Estimates, from a fitted model

compound | ML-estimated work function [eV]
MnPbSe2 | 4.49
Fe2Ga5 | 4.34
GaC2F6TeCl3 | 5.65
In0.6Sn0.4 | 4.12
BGaS | 4.73
EuS3 | 4.64
Bi2W [Pmn2_1] | 4.31
H2Al | 4.25
Nd4ZnCuO8 | 4.62
W0.8Co0.2 | 4.61
BaC8N8Ni2Rb2 | 4.26
HfNiSb2Cl2O5 | 5.36